Estimates for ideal, clean interfaces

Fm-3m Au(100) on C2/m NbSb2(20-1) | ML-r²SCAN+rVV10 | work of separation 1.77 J/m²
Sc2C (0001) deposited on Tm2O2S (0001) | ML-r²SCAN+rVV10 (remark: this method failed a lab check: work of separation) | work of separation 2.74 J/m²
Ni (100) deposited on Nb3Si2 (100) | ML-r²SCAN+rVV10 | work of separation 4.83 J/m²
Zn (0001) on Al2O3 (01−12) (corundum type) | ML-r²SCAN+rVV10 (remark: this method failed a lab check: a work of adhesion's change between two substrates) | work of separation 0.68 J/m²
TaB (010) deposited on Au (100) | ML-r²SCAN+rVV10 | work of separation 3.88 J/m²
Pd2Si (0001) deposited on LaMg (111) | ML-r²SCAN+rVV10 | work of separation 2.89 J/m²
Pb (001) on Si3N4 (10−10) (β-silicon nitride type) | ML-r²SCAN+rVV10 (remark: this method failed its lab check) | work of separation 0.62 J/m²
R-3m CuGaO2(01-12) on Cmcm SnSe(010) | ML-r²SCAN+rVV10 | work of separation 0.64 J/m²
GdScO3 (001) deposited on SrF2 (110) | ML-r²SCAN+rVV10 | work of separation 1.2 J/m²
WC (10-10) deposited on LaNi2 (100) | ML-r²SCAN+rVV10 | work of separation 3.9 J/m²
Ti3AlC2 (0001) deposited on Sr2NBr (10-14) | ML-r²SCAN+rVV10 (remark: this method failed a lab check: work of separation) | work of separation 0.89 J/m²
Fm-3m Rh(111) on P63/mmc Co(10-10) | ML-r²SCAN+rVV10 | work of separation 4.26 J/m²
Nb3Au (111) deposited on hexagonal ZnS (0001)B | ML-r²SCAN+rVV10 (remark: this method failed a lab check: work of separation) | work of separation 2.53 J/m²
P63/mcm Zr5Al3C(0001) on P63/mmc Sr(0001) | ML-r²SCAN+rVV10 | work of separation 1.73 J/m²
SrSn (010) deposited on LuPd (110) | ML-r²SCAN+rVV10 | work of separation 1.07 J/m²
P-3m1 Ta2C(0001) on P-31m Ta2N(10-10) | ML-r²SCAN+rVV10 | work of separation 4.82 J/m²
R-3m Y2C(0001) on Fd-3m PrMg2(100) | ML-r²SCAN+rVV10 | work of separation 1.73 J/m²